Machine-learning estimates, not calculations

Crystal; Symmetry; Case; Functional; Remark; Result
rhombohedral LaAlO3; R-3c, rhombohedral; Y_La–Ti_Al center; estimated DFT-HSE06; shallow levels aren't counted; donor level (+1/0) above Ev 4.04 eV
monoclinic Ga2O3; -; V_O–Re_Ga center; ML-estimated DFT-HSE06; -; pair binding energy (n-type limit, EF = Ec, energy cost of separating the pair) 0.41 eV
rutile TiO2; P42/mnm, tetragonal; vacancy-mediated F diffusion on the O sublattice, triply positive; ML-DFT-r2SCAN; -; migration barrier 1.02 eV
3C-SiC; F-43m, cubic; vacancy-mediated Bi diffusion on the C sublattice, singly negative; ML-estimated DFT-HSE06; -; migration barrier 5.32 eV
ordered Hf0.5Zr0.5O2; Pc, monoclinic; Sc_Zr–As_Zr center, an ordered alloy; surrogate DFT-HSE06; -; pair binding energy (As_Zr (q = -3) + Sc_Zr (q = -1) ⇌ (As_Zr-Sc_Zr) (q = -4), energy cost of separating the pair) -0.2 eV
zircon-type HfSiO4; -; Sr_Si–Cd_Hf center; ML-estimated DFT-HSE06; -; pair binding energy (Cd_Hf (q = 0) + Sr_Si (q = +1) ⇌ (Cd_Hf-Sr_Si) (q = +1), energy cost of separating the pair) 1.7 eV
Ga1 P1; -; Co_i–Te_P center; estimated DFT-HSE06; -; pair binding energy (neutral defects, energy cost of separating the pair) 0.53 eV
zinc-blende GaAs; F-43m; B on Ga's site next to Zr on Ga's site; ML-DFT-HSE06; -; pair binding energy (p-type limit, EF = Ev, energy cost of separating the pair) 0.03 eV
CaF2; Fm-3m; Ga on Ca's site next to a vacancy of F; ML-estimated DFT-HSE06; -; pair binding energy (neutral defects, energy cost of separating the pair) 2.15 eV
rutile GeO2; P42/mnm, tetragonal; Pt hopping between interstitial positions, doubly positive; ML-DFT-HSE06; -; migration barrier 1.18 eV
ZrO2; P42/nmc; Mn migration by the interstitial mechanism, tetragonal, charge +2; ML-DFT-r2SCAN; -; migration barrier 2.03 eV
cubic BAs; F-43m; Al on B's site next to O on As's site; estimated DFT-HSE06; -; pair binding energy (n-type limit, EF = Ec, energy cost of separating the pair) 1.51 eV
α-Al2O3; R-3c, rhombohedral; Fe_i–V_O center; ML-DFT-HSE06; -; pair binding energy (EF = Ev + Eg/2, energy cost of separating the pair) 1.6 eV
monoclinic HfO2; P21/c, monoclinic; Mn_Hf–In_Hf center; ML-estimated DFT-HSE06; -; pair binding energy (In_Hf (q = -1) + Mn_Hf (q = -2) ⇌ (In_Hf-Mn_Hf) (q = -3), energy cost of separating the pair) -0.36 eV
In1 P1; -; Co_i–Co_i center; ML-estimated DFT-HSE06; shallow levels aren't counted; double donor level (+2/+1) above Ev 1.35 eV
h-BN; -; C_i–Zr_B center; surrogate DFT-HSE06; -; pair binding energy (neutral defects, energy cost of separating the pair) 2.5 eV